{"compound": "Zr2Al8Zn8Ga2Ni", "space_group": "Pmmm", "method": "ML-r2SCAN meta-GGA", "mean imaginary part of the interband dielectric function from 800 to 2500 nm": 49.3}
{"compound": "Y6ZnSn2", "space_group": "#189", "method": "ML-r2SCAN meta-GGA", "mean imaginary part of the interband dielectric function from 800 to 2500 nm": 21.3}
{"compound": "ZnSn2Se3", "space_group": "#164", "method": "ML-r2SCAN meta-GGA", "mean imaginary part of the interband dielectric function from 800 to 2500 nm": 8.1}
{"compound": "Hf2GeN", "space_group": "#194", "method": "ML-r2SCAN meta-GGA", "mean imaginary part of the interband dielectric function from 800 to 2500 nm": 28.9}
{"compound": "PdNF", "space_group": "#2", "method": "ML-r2SCAN+rVV10", "mean imaginary part of the interband dielectric function from 800 to 2500 nm": 3.4}
{"compound": "Zn3Ag2Ga3", "space_group": "#63", "method": "ML-r2SCAN meta-GGA", "mean imaginary part of the interband dielectric function from 800 to 2500 nm": 68.4}
{"compound": "Y6As2CS3", "space_group": "#119", "method": "ML-r2SCAN meta-GGA", "mean imaginary part of the interband dielectric function from 800 to 2500 nm": 4.2}
{"compound": "Sc4NPSe2", "space_group": "P2/m", "method": "ML-r2SCAN meta-GGA", "mean imaginary part of the interband dielectric function from 800 to 2500 nm": 8.5}